# ML estimates (not simulated directly)

Calculations on bilayer ZrVS4 with ML-r2SCAN+rVV10 (remark: this method failed a lab check) yield an interfacial work of separation of 0.318 J m⁻².
Calculations on the (221) surface of Cu2BeSiS4 (P-42m) (from the bulk band edges) with ML-r2SCAN yield an IP of 5.40 eV.
With ML-r2SCAN, we obtain for Y2Ru2Pd2C (P1) a K0 of 151 GPa.
With ML-HSE06 + spin-orbit coupling, we obtain for the InGaAs (In fraction 0.5625)/GaPSb (Sb fraction 0.5) heterojunction, coherently strained to (001)-oriented InP (remark: this method failed a lab check) a valence-band edge of In0.5625Ga0.4375As above that of GaP0.5Sb0.5 of -0.27 eV.
With ML-r2SCAN, we obtain for rhombohedral scandium tin boride (Sc2SnB) (R-3m) an E_f of -0.59 eV atom⁻¹.
With ML-r2SCAN, we obtain for the neutral zinc vacancy in cubic zirconium zinc nitride (Zr3Zn2N) (P4132) (Zn-rich regime) an E_form of 2.35 eV.
Calculations on the Y2Si2O7(111) (thortveitite type)/Co(0001) interface with ML-r2SCAN+rVV10 (remark: this method failed a lab check) yield an ideal work of separation (W_sep) of 1.06 J m⁻².
Calculations on the Zn0.25Cd0.75S0.3125Te0.6875/HgCdSe (Hg fraction 0.5) heterojunction, coherently strained to (001)-oriented ZnTe with ML-HSE06 + spin-orbit coupling (remark: this method failed a lab check) yield a valence-band edge of Zn0.25Cd0.75S0.3125Te0.6875 above that of Hg0.5Cd0.5Se of 0.30 eV.
With ML-r2SCAN, we obtain for monoclinic intermetallic RhAuBi4(100) (C2/c) a workfunction of 4.04 eV.
Calculations on Rb6Na2MnW6O24·12H2O (R-3m) with ML-r2SCAN+U+rVV10 yield a K0 of 30.7 GPa.
With ML-r2SCAN, we obtain for a film of Pd5In3 on Si(111) a γ_int of 0.24 J m⁻².
Calculations on Tl2CeBiS4 (P2/m) with ML-r2SCAN+rVV10 yield an E_f of -1.07 eV atom⁻¹.
With ML-r2SCAN+U, we obtain for tetragonal strontium iron titanium oxide (Sr3Fe2TiO8) (P4/mmm) a me* of 1.89 m0.
With ML-r2SCAN, we obtain for a neutral Al vacancy in BiAlO3 (Pnma) (Al-rich) an E_form of 10.68 eV.
With ML-r2SCAN, we obtain for amorphous iron-tungsten-boron (64 at.% Fe, 10 at.% W and 26 at.% B) (remark: a learned potential made the glass) a formation energy per atom (E_form) of 0.06 eV atom⁻¹.
Calculations on a tetragonal Na2HgO2(110)/cubic CdSe(111)A junction with ML-r2SCAN+rVV10 (remark: this method failed a lab check) yield a separation work of 0.55 J m⁻².